Neural-network predictions for real and hypothetical materials (not simulated directly).

Calculations on Na3Ca3LaFeH16 (No. 61) with ML-r²SCAN (remark: without LO-TO splitting) yield a highest-frequency Γ mode without LO–TO splitting of 1734 cm⁻¹.